Calculated results with some random noise added

According to approximate HSE06 hybrid DFT, Si on Hf's site in HfO2 (Pca21) has a charge-state transition level (-/2-) referenced to the VBM of 4.88 eV.